Estimates, from a fitted model

# ML-estimated electron affinity [electron-volts]; ML-estimated enthalpy of formation [eV/atom]
Ti0.372Zr0.558Se2 | 5.26 -1.35
RbK2As [Fm-3m] | 1.12 -0.47
BaCu₂ZnO₄ | 2.27 -1.56
Zn1.1Sn0.9N2 | 4.34 -0.16
SrSe2 | 2.90 -1.54
Zn1.35Ni0.65N2 | 3.84 -0.02
Tl2SiSnS4 | 3.17 -0.58
KGaGeSe₄ | 3.61 -0.80
Eu₃Ge₂Se₅ | 3.36 -1.49
Zn1.86Sn0.14N2 | 3.88 -0.06
Ti3SnBr14 | 4.42 -1.22
MgInGeSbAs2 | 4.22 -0.28
K3BaBi3S7 | 2.90 -1.02
MgHfN₂ | 2.74 -1.69
EuDyAgTe₃ | 3.74 -1.35
Te₀.₇₇Se₀.₂₃ | 4.63 -0.04
Y0.98Bi0.02F3 | 0.90 -4.41
ZnCu2SnO4 | 4.09 -1.31
SbPTeSe₂ | 4.23 -0.15
SnH₆NCl₃O | 2.80 -0.79
SnH₅CI₂.₈₅O₀.₁₅N₂ | 4.00 -0.30
Ba₂TaN₃ | 0.45 -1.28
GeBaTe₄Cu₂ | 4.12 -0.60
MgSnCu2Se4 | 4.62 -0.62